Rough figures, taken from calculations and perturbed at random

InGaZnO4 in P2/m, complex of Hf at a site normally held by In and W occupying one In site at nearest-neighbour separation, an ordered alloy
functional: approximate HSE06
transition level above valence band (+3/+2): 2.83 eV

cubic Y2O3 in Ia-3, Ca_Y-F_O pair
functional: approximate HSE06
binding energy with the Fermi level at mid-gap: 0.44 eV

baddeleyite-type HfO2, substitutional Al on the Hf sublattice paired with a N_O substitution
functional: approximate HSE06
binding energy (positive if they attract) (Al_Hf(-1) + N_O(-1) → Al_Hf–N_O(-2)): -0.11 eV

rock-salt MgO, B on the Mg site next to a Li_Mg substitution
functional: approximate HSE06
binding energy at E_F = the valence band's top: 0.51 eV

ZnO in P63mc, 0 state of the S_O–V_O complex, wurtzite
functional: approximate HSE06
remark: In r2SCAN, at the highest saddle, a mostly filled level lies 0.18 eV above the host's conduction edge, so with that method's gap the defect may not hold this charge there
migration barrier (within the (0 0 1) plane): 3.3 eV

Hf0.5Zr0.5O2 in hafnia's polar orthorhombic form, with Hf and Zr in alternate (001) planes, tantalum on the hafnium site paired with substitutional yttrium on the zirconium sublattice
functional: approximate HSE06
remark: some electrons of Ta_Hf–Y_Zr(-3) may be the host's own
binding energy (positive if they attract) (Ta_Hf(-2) + Y_Zr(-1) → Ta_Hf–Y_Zr(-3)): -0.03 eV

3C-SiC in F-43m, C_Si-C_Si pair
functional: approximate HSE06
charge-conserving binding energy for C_Si(0) + C_Si(0) → C_Si–C_Si(0): 0.27 eV

In2O3 in Ia-3, interstitially diffusing As in charge state +5, bixbyite
functional: approximate HSE06
remark: r2SCAN's barrier changed by -0.31 eV from the smaller supercell to the larger, so it may not be converged in the cell's size; In r2SCAN a form with the displaced host atom further from the guest, or the host further rearranged, lies up to 0.2 eV below the lowest compact form
kinetic barrier to long-range diffusion (in all three dimensions): 1.01 eV